Machine-learning estimates, not calculations

Q: What does ML-predicted hybrid DFT (HSE06) give for the As-Na pair (As_Zr–Na_i) in ordered Hf0.5Zr0.5O2 [Pc, no. 7] (ordered mixed crystal) (remark: shallow levels aren't counted)?
A: The (0/2-) level relative to the valence band maximum is 4.49 eV.

Q: What does ML-hybrid DFT (HSE06) give for the La-K pair (La_Y–K_i) in cubic Y2O3 [Ia-3, no. 206] (remark: shallow levels aren't counted)?
A: The (0/-) level relative to the valence band maximum is 5.44 eV.

Q: What does estimated hybrid DFT (HSE06) give for the Li-Li pair (Li_Hf–Li_Hf) in monoclinic HfO2 [P2_1/c, no. 14] (remark: shallow levels aren't counted)?
A: The (-/2-) level relative to the valence band maximum is 1.23 eV.

Task: estimate the ML-estimated hybrid DFT (HSE06) result for the S-Zn pair (S_N–Zn_Si) in β-Si3N4 (remark: shallow levels aren't counted).
Answer: (-/3-) level relative to the valence band maximum 5.71 eV